Learned estimates of DFT results:

AgPr2AsO6 in C2/c by ML-r²SCAN+rVV10 => valence-band hole effective mass 4 m_0
YSrBSe₄ in P4₂/m by ML-r²SCAN+rVV10 => valence-band hole effective mass 0.7 m_0
VSr₂LiO₆ in C2/m by ML-r2SCAN => valence-band hole effective mass 2.6 m_0
AlSeO₄F in Pmmn by ML-r2SCAN => valence-band hole effective mass 2.8 m_0